Estimates, from a fitted model

For each compound: ML-estimated static permittivity; ML-estimated mean atomic volume [Å³ per atom]
AgBiSeWO8, 25.0 13.73
Ta3ClO7, 31.7 14.23
Si2O2NI, 5.7 18.61
Ba2TmNbO6, 36.9 14.80
HoTaTi0.4Sn0.6O6, 22.1 12.09
KPrMnO3, 16.6 15.43
B5Pb2FO9, 15.7 11.19
La13Eu3O24, 21.9 16.94
PbZr0.61Ti0.39O3, 230 13.73
Ti4Zn3CdO12, 50 10.70
MnMg2(SeO4)3, 7.4 12.98
Au0.2Hg0.8Cl, 13.9 26.7
MgNiBiCl7, 6.8 24.7
In2O4Y, 12.7 13.66
BaAsF5, 7.1 16.58
Sb4Si3O12, 9.6 14.48